{"formula": "AgAlAs2Se6", "sg": "C2", "xc": "ML-r2SCAN+D4", "heat of formation [eV/atom]": -0.3}
{"formula": "CaScIn", "sg": "P63/mmc", "xc": "ML-r2SCAN", "plasma frequency [eV]": 1.4}